Estimated by a model fitted to DFT

{"compound": "c-Si", "system": "pair made of Co in an interstitial position and Cr in an interstitial position", "method": "estimated HSE06", "remark": "shallow levels aren't counted", "donor level (+/0) above E_v [eV]": 1.14}
{"compound": "BN", "space_group": "F-43m", "system": "C on B's site next to Zn on B's site", "method": "estimated HSE06", "remark": "shallow levels aren't counted", "donor level (+/0) above E_v [eV]": 0.29}
{"compound": "α-quartz SiO2", "system": "pair made of a Fe dopant on a Si site and an O interstitial", "method": "ML-predicted HSE06", "pair binding energy (Fe_Si^• + O_i^• → (Fe_Si–O_i)^••, isolated defects minus complex) [eV]": 0.57}
{"compound": "zincblende InP", "system": "pair made of a N dopant on a P site and a Na dopant on an In site", "method": "estimated HSE06", "remark": "shallow levels aren't counted", "double acceptor level (−/2−) above E_v [eV]": 0.4}
{"compound": "CuAu-I ordered InGaAs2", "system": "pair made of a K dopant on a Ga site and a Te dopant on an As site, an ordered alloy", "method": "ML-HSE06", "remark": "shallow levels aren't counted", "acceptor level (0/−) above E_v [eV]": 0.13}
{"compound": "wurtzite GaN", "space_group": "P6_3mc, hexagonal", "system": "pair made of a Si dopant on a Ga site and Be in an interstitial position", "method": "surrogate HSE06", "remark": "shallow levels aren't counted", "transition level (3+/+) above E_v [eV]": 2.81}
{"compound": "monoclinic HfO2", "space_group": "P2_1/c, monoclinic", "system": "pair made of an Al dopant on a Hf site and N in an interstitial position", "method": "ML-HSE06", "pair binding energy (neutral defects, isolated defects minus complex) [eV]": 3.05}
{"compound": "zinc-blende ZnS", "space_group": "F-43m", "system": "Be on Zn's site next to Se on S's site", "method": "surrogate HSE06", "remark": "shallow levels aren't counted", "donor level (+/0) below E_c [eV]": 3.11}
{"compound": "zincblende SiC", "system": "pair made of a B dopant on a Si site and N in an interstitial position", "method": "surrogate HSE06", "pair binding energy (B_Si′ + N_i^• → (B_Si–N_i)^×, isolated defects minus complex) [eV]": 2.3}
{"compound": "InGaZnO4", "space_group": "P2/m", "system": "Li on Zn's site next to Zr on In's site, an ordered alloy", "method": "ML-predicted HSE06", "pair binding energy (Li_Zn′ + Zr_In^• → (Li_Zn–Zr_In)^×, isolated defects minus complex) [eV]": 0.43}
{"compound": "B4 ZnO", "system": "pair made of a Ga dopant on an O site and Cl in an interstitial position", "method": "ML-estimated HSE06", "remark": "shallow levels aren't counted", "transition level (2+/0) above E_v [eV]": 1.27}
{"compound": "wurtzite AlN", "space_group": "P6_3mc, hexagonal", "system": "pair made of a S dopant on a N site and a Ta dopant on an Al site", "method": "ML-HSE06", "pair binding energy (Fermi level in the middle of the gap, isolated defects minus complex) [eV]": -1.17}
{"compound": "monoclinic ZrO2", "space_group": "P21/c", "system": "P on Zr's site next to interstitial F", "method": "estimated HSE06", "remark": "shallow levels aren't counted", "transition level (0/2−) above E_v [eV]": 4.34}
{"compound": "zincblende SiGe", "space_group": "F-43m, cubic", "system": "pair made of a C dopant on a Si site and a Pd dopant on a Si site, an ordered alloy", "method": "surrogate HSE06", "remark": "shallow levels aren't counted", "donor level (+/0) above E_v [eV]": 0.08}
{"compound": "wurtzite BeO", "space_group": "P63mc", "system": "Hf on Be's site next to Zn on Be's site", "method": "ML-predicted HSE06", "pair binding energy (neutral defects, isolated defects minus complex) [eV]": 0.81}
{"compound": "cubic BAs", "space_group": "F-43m", "system": "In on B's site next to Mo on B's site", "method": "ML-HSE06", "remark": "shallow levels aren't counted", "double donor level (2+/+) above E_v [eV]": 0.5}
{"compound": "C", "space_group": "Fd-3m, cubic", "system": "pair made of substitutional Mg and vanadium in an interstitial position", "method": "ML-estimated HSE06", "remark": "shallow levels aren't counted", "acceptor level (0/−) above E_v [eV]": 3.66}
{"compound": "A-La2O3", "system": "pair made of a Ga dopant on an O site and Ni in an interstitial position", "method": "surrogate HSE06", "remark": "shallow levels aren't counted", "transition level (4+/3+) above E_v [eV]": 2.22}
{"compound": "HfSiO4", "space_group": "I4_1/amd, tetragonal", "system": "pair made of an Ag dopant on a Si site and Be in an interstitial position", "method": "estimated HSE06", "pair binding energy (Ag_Si′ + Be_i^•• → (Ag_Si–Be_i)^•, isolated defects minus complex) [eV]": 1.81}
{"compound": "2H-WSe2", "space_group": "P63/mmc", "system": "Nb on W's site next to W on Se's site", "method": "ML-estimated HSE06", "pair binding energy (neutral defects, isolated defects minus complex) [eV]": 0.15}
{"compound": "rutile TiO2", "space_group": "P4_2/mnm, tetragonal", "system": "pair made of a Si dopant on an O site and Cr in an interstitial position", "method": "ML-predicted HSE06", "pair binding energy (Si_O^•• + Cr_i^• → (Si_O–Cr_i)^•••, isolated defects minus complex) [eV]": 0.69}
{"compound": "periclase (MgO)", "system": "pair made of a Ca dopant on a Mg site and a La dopant on a Mg site", "method": "estimated HSE06", "pair binding energy (Fermi level at the valence band maximum, isolated defects minus complex) [eV]": -0.09}
{"compound": "Cu2O", "space_group": "Pn-3m, cubic", "system": "pair made of a Hf dopant on a Cu site and a Zn dopant on a Cu site", "method": "surrogate HSE06", "pair binding energy (Hf_Cu^• + Zn_Cu^• → (Hf_Cu–Zn_Cu)^••, isolated defects minus complex) [eV]": -0.21}
{"compound": "zinc-blende GaAs", "space_group": "F-43m", "system": "Ga on As's site next to Ge on Ga's site", "method": "estimated HSE06", "pair binding energy (Ga_As′ + Ge_Ga^• → (Ga_As–Ge_Ga)^×, isolated defects minus complex) [eV]": 0.84}
{"compound": "diamond-cubic Ge", "system": "pair made of substitutional F and K in an interstitial position", "method": "ML-estimated HSE06", "pair binding energy (F_Ge′ + K_i^• → (F_Ge–K_i)^×, isolated defects minus complex) [eV]": 1.29}
{"compound": "α-Al2O3", "space_group": "R-3c, rhombohedral", "system": "pair made of a K dopant on an Al site and a Ti dopant on an Al site", "method": "ML-estimated HSE06", "remark": "shallow levels aren't counted", "acceptor level (0/−) below E_c [eV]": 6.63}
{"compound": "2H-MoS2", "space_group": "P6_3/mmc, hexagonal", "system": "pair made of a Cu dopant on a Mo site and a Cu dopant on a Mo site", "method": "surrogate HSE06", "pair binding energy (neutral defects, isolated defects minus complex) [eV]": 1}
{"compound": "HfZrO4", "space_group": "Pc, monoclinic", "system": "pair made of a B dopant on a Hf site and a Ti dopant on a Hf site, an ordered alloy", "method": "ML-HSE06", "remark": "shallow levels aren't counted", "double donor level (2+/+) above E_v [eV]": 0.61}
{"compound": "bixbyite Y2O3", "space_group": "Ia-3, cubic", "system": "interstitial Na (Na_i) diffusion, +1 charge state", "method": "surrogate HSE06", "migration barrier [eV]": 1.24}
{"compound": "α-quartz GeO2", "system": "pair made of a Mg dopant on a Ge site and a N dopant on an O site", "method": "ML-estimated HSE06", "remark": "shallow levels aren't counted", "double acceptor level (−/2−) above E_v [eV]": 3.99}